Estimates only: a machine-learned model predicted what each named method would give, and no value below is a calculation or measurement. Some random noise has been added.

When a defect pair in GeO2 (P42/mnm) with one Cr atom in an interstitial position next to a single Cu atom replacing Ge is treated with ML-estimated HSE06, the neutral binding energy (referenced to the two isolated neutral defects, positive if pairing is favoured) is about 5.3 eV.
Note that the ML-estimated HSE06 binding energy for the nearest-neighbour configuration of a single Y vacancy and Si at a site normally held by Y in bixbyite Y2O3 (remark: all defects neutral) is 4.54 eV.
[ML-estimated HSE06] The association energy (energy released on pairing, with all species neutral) for an extra Hf atom between lattice sites and an extra Na atom between lattice sites in adjacent positions in the Si2N2O lattice is 1.1 eV.
Next is Zr substituting for Mo in the first coordination shell of Ni substituting for Mo in monolayer MoS2, where ML-estimated HSE06 puts the pair dissociation energy (energy needed to split the neutral pair into isolated neutral defects) at 1.2 eV.
